Estimates, from a fitted model

For each compound: ML-estimated thermal conductivity [W/(m K)]; ML-estimated modulus of rigidity [GPa]; ML-estimated Debye temperature [K]
Hf0.9Zr0.1O2 4.99 100 482
Ca6ErCo4O13 2.43 55 420
Al5In3O12 8.9 100 637
Mg6CoTe2 10.2 25 286
Cs₂K₃Al₅Cd₃F₂₆ 1.64 28 342
Ho₃ReS₈ 1.97 37 275
Gd2SiO5 2.73 58 408
Ga6H4BI 2.12 18 241
La3Cu5Se3F12 1.23 26 287
In₂Ag₉P₃Se₁₅ 0.263 13 164
Ba₂Y₃Ni₁₀P₁₄ 11.8 67 423
Yb₂Ho₂Lu₂Si₆O₂₁ 4.34 69 479
ordered Si₀.₅Sn₀.₅Pd 38.0 50 286
CuCo0.23Sn1.77S4 1.24 27 275
Ti₀.₉₆Zr₀.₀₆S₂ 5.0 29 329
ZnAg₂Cr₄S₈ 1.62 30 279
Zn₀.₃Sr₀.₇F₂ 1.89 31 350
Ca2.88Fe0.09Mn0.021Ba0.009Al2Si3O12 6.7 110 811
Sc1.1Yb0.9Si2O7 5.0 70 567
Ca(HS)₂ 7.1 12 283
BaMnBi 2.09 19 165
KPb₂Br₅ 0.394 8 124
Te₀.₉₂Rh₀.₀₈ 0.93 18 164
Dy₅Fe₂Sb₂ 1.55 34 227